Estimated by a model fitted to DFT

## θ-Al2O3, N on the O site paired with a Sc atom occupying an Al site
ML-HSE06 results
charge-conserving binding energy for N_O(+3) + Sc_Al(0) → N_O–Sc_Al(+3): -0.05 eV